Estimated by a model fitted to DFT

ML-estimated r²SCAN+rVV10 run on Cu2CdSnTe4(101) [I-42m] on GeS(100) [Pnma] finished: work of separation = 0.3 J m-2
ML-estimated r²SCAN+rVV10 run on Sn(110) [I41/amd] on MnAl(001) [P4/mmm] finished: work of separation = 2.56 J m-2
ML-estimated r²SCAN+rVV10 run on P-3m1 HfTe2(0001) on P3121 BaZnO2(10-10) (remark: this method failed a lab check: work of separation) finished: work of separation = 0.42 J m-2
ML-estimated r²SCAN+rVV10 run on Y2C3(110) [I-43d] on TaP(001) [I41md] finished: work of separation = 2.96 J m-2
ML-estimated r²SCAN+rVV10 run on TaAs(101) [I41md] on LaPd3(100) [Pm-3m] finished: work of separation = 3.18 J m-2
ML-estimated r²SCAN+rVV10 run on I41/amd LuVO4(110) on R-3m RbLuS2(10-11) finished: work of separation = 0.4 J m-2
ML-estimated r²SCAN+rVV10 run on RbAgO(110) [I4/mmm] on GaP(110) [F-43m] finished: work of separation = 0.44 J m-2
ML-estimated r²SCAN+rVV10 run on MgBe2N2(10-11) [P-3m1] on InGaZnO4(11-20) [R3m] finished: work of separation = 1.58 J m-2
ML-estimated r²SCAN+rVV10 run on Ag2GeS3(110) [Cmc21] on ThNiSn(110) [F-43m] finished: work of separation = 1.99 J m-2
ML-estimated r²SCAN+rVV10 run on Ce(111)/Al-ended Ti2AlN(0001) interface (remark: this method has passed no lab check, and failed one on pairs that react) finished: work of separation = 2.53 J m-2
ML-estimated r²SCAN+rVV10 run on SrSb2O6(11-20) [P-31m] on HfO2(111) [Fm-3m] finished: work of separation = 1.91 J m-2
ML-estimated r²SCAN+rVV10 run on LiPd(0001) [P-6m2] on TiO2(100) [P42/mnm] (remark: this method failed a lab check: work of separation) finished: work of separation = 2.16 J m-2
ML-estimated r²SCAN+rVV10 run on Al(111) [Fm-3m] on Fe3Si(100) [Fm-3m] finished: work of separation = 3.64 J m-2
ML-estimated r²SCAN+rVV10 run on Hf5Si3(10-10) [P63/mcm] on AgAuF4(110) [I4/mcm] (remark: this method failed a lab check: work of separation) finished: work of separation = 6.14 J m-2
ML-estimated r²SCAN+rVV10 run on V3Sn(100) [Pm-3n] on GeAsSe(001) [Pnna] (remark: this method failed a lab check: work of separation) finished: work of separation = 1.96 J m-2
ML-estimated r²SCAN+rVV10 run on FeCo(110) [Pm-3m] on OsSi(110) [P213] (remark: this method failed a lab check: work of separation) finished: work of separation = 4.26 J m-2
ML-estimated r²SCAN+rVV10 run on Ce(111) on SiC(11−20) (4H structure) (remark: this method failed its lab check) finished: work of separation = 3.17 J m-2
ML-estimated r²SCAN+rVV10 run on Ti2AlC(0001) [P63/mmc] on HfO2(101) [P42/nmc] (remark: this method failed a lab check: work of separation) finished: work of separation = 2.5 J m-2
ML-estimated r²SCAN+rVV10 run on Pb(001)/LaAlO3(11−20) interface (remark: this method failed a lab check: a work of adhesion's change between two substrates) finished: work of separation = 0.45 J m-2
ML-estimated r²SCAN+rVV10 run on Y(0001)/La2O3(0001) interface (remark: this method failed a lab check: a work of adhesion's change between two substrates) finished: work of separation = 1.55 J m-2
ML-estimated r²SCAN+rVV10 run on CoB(001) [Pnma] on MoO2(001) [P42/mnm] finished: work of separation = 2.58 J m-2
ML-estimated r²SCAN+rVV10 run on Ca3WO6(010) [P21/c] on CaF2(110) [Fm-3m] finished: work of separation = 1.18 J m-2
ML-estimated r²SCAN+rVV10 run on Th(100) [Fm-3m] on MgO(100) [Fm-3m] (remark: this method failed a lab check: work of separation) finished: work of separation = 0.7 J m-2
ML-estimated r²SCAN+rVV10 run on MnPt(001) [P4/mmm] on CsCl(110) [Pm-3m] (remark: this method failed a lab check: work of separation) finished: work of separation = 0.44 J m-2
ML-estimated r²SCAN+rVV10 run on V2AlC(0001) [P63/mmc] on RbBr(100) [Fm-3m] (remark: this method failed a lab check: work of separation) finished: work of separation = 0.52 J m-2
ML-estimated r²SCAN+rVV10 run on PdTe2(0001) [P-3m1] on SiO2(001) [P41212] (remark: this method failed a lab check: work of separation) finished: work of separation = 0.75 J m-2
ML-estimated r²SCAN+rVV10 run on AuZn(110) [Pm-3m] on Cu2CdSiTe4(001) [I-42m] (remark: this method failed a lab check: work of separation) finished: work of separation = 0.92 J m-2
ML-estimated r²SCAN+rVV10 run on Fm-3m HfN(100) on Pm-3m MgAg(110) finished: work of separation = 1.77 J m-2
ML-estimated r²SCAN+rVV10 run on AuSn4(110) [Ccce] on Cu(100) [Fm-3m] finished: work of separation = 2.18 J m-2
ML-estimated r²SCAN+rVV10 run on Ho2O2Se(01-11) [P-3m1] on BaCu2S2(001) [Pnma] finished: work of separation = 1 J m-2
ML-estimated r²SCAN+rVV10 run on I41/amd WB(112) on Fm-3m AgCl(100) (remark: this method failed a lab check: work of separation) finished: work of separation = 1.32 J m-2
ML-estimated r²SCAN+rVV10 run on Pt2B(0001) [P63/mmc] on Ni2Ge(001) [Pnma] finished: work of separation = 3.65 J m-2